Rough figures, taken from calculations and perturbed at random

Calculations on the +1 state of interstitially diffusing Na in SiC (4H) with approximate r2SCAN yield a migration enthalpy (within the (0 0 1) plane) of 2.66 eV.
With approximate HSE06, we obtain for a Zn atom occupying a Ga site next to a Be_i interstitial in wurtzite GaN a binding energy of the +1 complex of 1.59 eV.